{"compound": "Zr2SeNbO", "space_group": "P4/mmm", "method": "ML-r2SCAN", "plasma frequency [eV]": 5.0}
{"compound": "Zn5Mn2", "space_group": "C2/c, no. 15", "method": "ML-r2SCAN", "plasma frequency [eV]": 3.2}
{"compound": "Cu4VZr", "space_group": "F-43m, no. 216", "method": "ML-r2SCAN", "plasma frequency [eV]": 3.0}
{"compound": "RuMgLa2C", "space_group": "P4/mmm, no. 123", "method": "ML-r2SCAN", "plasma frequency [eV]": 3.7}